ML-HSE06+SOC gives In0.125Al0.6875Ga0.1875Sb/In0.3125Al0.375Ga0.3125As0.6875Sb0.3125 on GaSb(110) (remark: this method failed a lab check) a valence band discontinuity ΔEv (positive if higher in In0.125Al0.6875Ga0.1875Sb) of 0.22 eV.
ML-r²SCAN+U predicts that monoclinic Sr2NpWO6 (P21/c) has an electron effective mass of 3.0 m0.